These calculated values have been blurred a little, so none is exact

approximate HSE06 run on β-Ga2O3, nearest-neighbor pair of Zr at a Ga site and S in place of one O atom finished: binding energy for E_F pinned at the conduction band's bottom = -0.24 eV
approximate HSE06 run on monoclinic HfO2 (P21/c), Lu atom occupying a Hf site next to Ta at a Hf site finished: binding energy (attraction positive) for Lu_Hf(0) + Ta_Hf(+1) → Lu_Hf–Ta_Hf(+1) = 0.08 eV
approximate HSE06 run on θ-Al2O3, Mg_Al-Si_Al pair finished: E_B (neutral) = 6.01 eV
approximate HSE06 run on wurtzite ZnO (P63mc), substitutional Si on the Zn sublattice beside Na on the Zn site (remark: a level of Na_Zn may be missing) finished: binding energy evaluated at mid-gap = 1.36 eV
approximate HSE06 run on rhombohedral LaAlO3, nearest-neighbour pair of a single N atom replacing O and a vacancy left by a missing O atom finished: pair binding energy (N_O(+1) + v_O(+2) → N_O–v_O(+3)) = 0.53 eV
approximate HSE06 run on wurtzite GaN, carbon replacing a nitrogen atom paired with zinc substituting for gallium finished: fixed-charge binding energy for C_N(0) + Zn_Ga(-1) → C_N–Zn_Ga(-1) = 0.45 eV
approximate HSE06 run on wurtzite AlN, Ti on Al's site next to Zr on Al's site finished: charge-neutral pair binding energy = 0.62 eV